{"formula": "Ba₃As₄(101)", "sg": "Fdd2", "xc": "ML-r2SCAN+rVV10", "VBM depth below vacuum [eV]": 3.16}